{"formula": "TeSe2 bilayer", "xc": "ML-r2SCAN+rVV10", "remark": "this method failed a lab check", "W_sep [J/m2]": 0.298}
{"formula": "Co8Si3Ni4GeP16", "sg": "C2/m", "xc": "ML-r2SCAN+rVV10", "E_f [eV atom⁻¹]": -0.45}
{"formula": "FePdTeO6", "sg": "C2", "case": "(110) face", "xc": "ML-r2SCAN", "E_vac − E_VBM [eV]": 6.06}
{"formula": "Im-3m Ta(111)/F-43m ZnS(110)", "xc": "ML-r2SCAN+rVV10 with HSE06 band edges", "remark": "this method failed a lab check", "n-type SBH [eV]": 1.16}
{"formula": "Mg5Cu16Pt12", "sg": "I23", "xc": "ML-r2SCAN, quasi-harmonic to first order", "mean linear thermal expansion coefficient at 300 K from r2SCAN [ppm/K]": 12.4}
{"formula": "amorphous Sb15Ge4Se58S23", "xc": "ML-r2SCAN+D3", "remark": "a learned potential made the glass", "per-atom formation energy [eV atom⁻¹]": -0.02}
{"formula": "P2AlVN6", "sg": "P2/m", "xc": "ML-r2SCAN", "shear modulus G [GPa]": 111}
{"formula": "ZnRh2SnO6", "sg": "Pca2_1", "case": "(010) face, from the bulk band edges", "xc": "ML-HSE06", "E_vac − E_VBM [eV]": 6.84}
{"formula": "amorphous gallium-tellurium-sulfur (26 at.% Ga, 47 at.% Te and 27 at.% S)", "xc": "ML-r2SCAN with HSE06's shift", "remark": "a learned potential made the glass; this method failed a lab check", "estimated E_Tauc [eV]": 0.81}
{"formula": "Ti3Rh5 on β-Ga2O3(001)", "xc": "ML-r2SCAN with HSE06 band edges", "remark": "this method failed a lab check", "n-type SBH [eV]": 0.19}
{"formula": "In3Re3Tl4I4", "sg": "P2/c", "xc": "ML-r2SCAN and r2SCAN+rVV10", "optical permittivity ε_opt": 10.8}
{"formula": "InAlO3", "sg": "P6_3/mmc", "case": "(10-11) face", "xc": "ML-r2SCAN+rVV10", "surface energy [J/m2]": 1.78}
{"formula": "Sr2BiSbO6", "sg": "I2_13", "xc": "ML-r2SCANh", "optical permittivity ε_opt": 4.13}
{"formula": "ZrCu2BiSbS6", "sg": "Pmn21", "xc": "ML-r2SCAN", "valence-band hole effective mass [m₀]": 1.31}
{"formula": "BaSnO3/CaxPb1−xSnO3 (x = 0.5) on GdScO3(001)", "xc": "an ML model of a dielectric-dependent hybrid+SOC", "remark": "this method failed a lab check", "valence band lineup (first layer measured from the second layer) [eV]": -1.44}
{"formula": "BeTe(001) contacted by TaB", "xc": "ML-r2SCAN with HSE06 band edges", "remark": "this method failed a lab check", "n-type SBH [eV]": 1.98}
{"formula": "P6_3/mmc V2AlC(0001)/C2/m As2Te3(001)", "xc": "ML-r2SCAN+rVV10 with HSE06 band edges", "remark": "this method failed a lab check", "n-type SBH [eV]": 0.04}
{"formula": "Si", "sg": "Cmcm", "case": "P_{Si}", "xc": "ML-r2SCAN with HSE06 band edges", "remark": "further charges may be stable", "(+/0) CTL above the VBM [eV]": 0.99}
{"formula": "Mg3GeO5", "sg": "P6_3/mmc", "xc": "ML-r2SCAN", "remark": "without LO-TO splitting", "highest-frequency Γ mode without LO–TO splitting [cm-1]": 872}
{"formula": "Ba6MgSe6S", "sg": "R3m", "case": "Se migration by the interstitial mechanism, path: the easiest", "xc": "ML-HSE06 on a learned potential's paths", "migration energy [eV]": 0.46}
{"formula": "CoPdCu", "sg": "P4/nmm", "xc": "ML-r2SCAN", "E_f [eV atom⁻¹]": -0.02}
{"formula": "Hg2PaF7", "sg": "Cc", "xc": "ML-r2SCAN+rVV10", "shear modulus G [GPa]": 16.3}
{"formula": "a-Zn-Si-Ga-O (cation ratio Zn:Si:Ga = 40:30:30)", "xc": "ML-r2SCAN", "remark": "a learned potential made the glass", "total dielectric constant (electronic + ionic)": 9.0}
{"formula": "a-Zn-Ge-Al-O (cation ratio Zn:Ge:Al = 64:27:9)", "xc": "ML-r2SCAN+rVV10", "remark": "a learned potential made the glass", "dens. [g/cm³]": 4.96}